Estimates, from a fitted model

# ML-estimated Debye temperature Θ_D [K]; ML-estimated highest zone-center phonon frequency [cm-1]; ML-estimated total thermal conductivity [W/m·K]; ML-estimated temperature of fusion [K]; ML-estimated average atomic volume [Å^3]
Sn2Ni3Ba: 236 220 11.7 1300 20.1
Se3Pd: 201 254 3.76 820 21.8
Hf3P: 246 371 3.21 2300 19.07
AuPtP4: 372 490 8.4 1400 17.02
IrKF5: 218 659 1.51 700 14.94
BiCr3: 269 255 4.60 1400 16.15
LuZn2Co4P4: 403 425 12.2 1500 13.19
Ir3Ga2Er: 304 284 13.1 2100 16.41
Al5Bi3O12 (space group Ia-3d): 473 911 5.3 1700 11.93
Nb0.03Ta0.97Fe1.23Te3: 183 252 1.85 1300 24.1
NOs6: 360 444 29.6 2500 13.07
Bi0.09PdPb1.91: 155 142 14.9 760 23.2
LaGe3Au: 256 226 22.1 1200 20.9
La0.74Sm0.26SiRu: 288 352 11.8 1900 20.5
Al4PtCeSi2: 376 410 17.8 1600 18.49
Br2Pt3Sb: 138 249 6.4 940 23.0
LaCo2P1.2Ge0.8: 374 352 13.0 1600 16.44
Fe2KP2: 341 431 7.0 1400 18.49
AuLiZrN: 304 618 22.1 1600 13.55
TiMo2F8: 273 658 1.63 800 14.79
Ti13Nb3Si4Ir3C15: 596 724 12.7 2400 11.37
Pt2LiP: 223 521 17.5 1300 14.40
BaSi3Au: 353 342 28.5 1400 20.7
OTb2: 292 307 8.5 2100 20.0
NbTiAu0.85Mn0.15 (space group Im-3m): 290 300 7.9 1700 17.01
Pt2Mn: 296 215 51 1900 14.75
LaCu0.6Si1.4: 387 373 15.0 1700 21.2
Li3In (space group Pm-3m): 259 375 45.9 740 18.59
Ba0.49Sr0.51SnO3: 516 757 3.80 2100 13.54
VSr3Sb5: 198 245 0.96 1400 29.4
SiB2Au5: 181 559 23.1 1000 14.43
SrFe13: 389 332 17.2 1500 13.56